These calculated values have been blurred a little, so none is exact.

In the approximate r2SCAN+rVV10 description of TiAl3(112) deposited on Nb5Te4(110), the W_sep is 1.8 J/m².
The approximate r2SCAN+rVV10 data give the W_sep for Pt(111) in contact with AlF3(10−10) (rhombohedral trifluoride structure) (remark: this method failed a lab check: a work of adhesion's change between two substrates) as 0.14 J/m².
As for Co(0001) in contact with ZnTiO3(10−14) (ilmenite structure) (remark: this method failed a lab check: a work of adhesion's change between two substrates), the W_sep with approximate r2SCAN+rVV10 comes out at about 1.87 J/m².
Entry for CoAl(110) in contact with NaF(001) (rock salt structure) (remark: this method failed a lab check: a work of adhesion's change between two substrates): approximate r2SCAN+rVV10 W_sep = about 0.67 J/m².
Within the approximate r2SCAN+rVV10 approximation, the W_sep for cubic C(100) deposited on Gd2Ti2O7(100) takes the value 0.9 J/m².
The approximate r2SCAN+rVV10 W_sep for P-3m1 MgAl2C2(0001) on Pnma SrY2O4(100) is 0.7 J/m².
Based on approximate r2SCAN+rVV10, the W_sep for In(101) on TaN(11−20) (ε-TaN structure) is estimated at 1.30 J/m².
For the W_sep for F-43m ScNiSb(110) on R-3c LaAlO3(11-20), the approximate r2SCAN+rVV10 value is about 1.53 J/m².
Note that the approximate r2SCAN+rVV10 W_sep for PtSb(10-10) deposited on YPd3(100) is 2.27 J/m².
For the W_sep for P63/mmc GaSe(0001) on P-3m1 MgAl2C2(0001), the approximate r2SCAN+rVV10 value is 0.0 J/m².
As for Zr3Si(100) deposited on Pd(100), the W_sep with approximate r2SCAN+rVV10 comes out at 4.33 J/m².
Result for Ba(110) in contact with BaSO4(001) (baryte structure) (remark: this method failed its lab check), approximate r2SCAN+rVV10 level, W_sep: 0.53 J/m².
With the approximate r2SCAN+rVV10 functional, the W_sep for TiAl3(001) deposited on NiB(010) works out to about 3.36 J/m².
